Rough figures, taken from calculations and perturbed at random

approximate HSE06 gives a nearest-neighbor F_{O}–Y_{La} pair in A-type lanthanum oxide a transition level above valence band (+1/-1) of 4.79 eV. approximate HSE06 predicts that a nearest-neighbor C_{S}–Cl_{S} pair in 2H-molybdenum disulfide has a binding energy (positive if they attract) (between neutral defects) of 0.63 eV.